Predictions of a model fitted to DFT for known or invented materials (not first-principles results)

tetragonal Pr2Si2Bi2Te3O7 (space group I41/amd) / ML-r2SCANh / static k value: 30.2
Cs2KAlF6 (space group P-1) / ML-r2SCAN and HSE06 / static k value: 6.9
rhombohedral ordered In0.5Al0.5CrO3 (space group R3) / ML-r2SCAN+U and PBEsol+U / static k value: 12.3
tetragonal MgSiAs2 (space group I-42d) / ML-HSEsol / static k value: 10.5
LaIn3O6 (space group Ia-3) / ML-r²SCAN / static k value: 13.6
MgAs2O4 (space group P42/mbc) / ML-r²SCAN / static k value: 7.6
monoclinic MgHg2Te3 (space group Cc) / ML-HSEsol / static k value: 14.3
SrCaLaSbO6 (space group Pc) / ML-r2SCANh / static k value: 16.9
tetragonal ordered Mg0.2Cd0.8Te (space group I-4) / ML-r2SCAN and r2SCAN+rVV10 / static k value: 9.6
triclinic TiCu2Ni2Ge3O12 (space group P1) / ML-r²SCAN / static k value: 11.2
HgCaMnO4 (space group I4mm) / ML-r2SCAN+U and HSE06 / static k value: 31.2
trigonal SrThTeO6 (space group P312) / ML-r²SCAN / static k value: 12.2
rhombohedral Bi4IrO9 (space group R3) / ML-r²SCAN / static k value: 47.5
monoclinic Ba2Ag2USe5 (space group C2/m) / ML-r2SCAN and HSE06 / static k value: 14.9
rhombohedral Zr3Ti2Si4N12 (space group R3m) / ML-r²SCAN / static k value: 32.4
tetragonal RbAuF4 (space group I4/mcm) / ML-r²SCAN / static k value: 4.20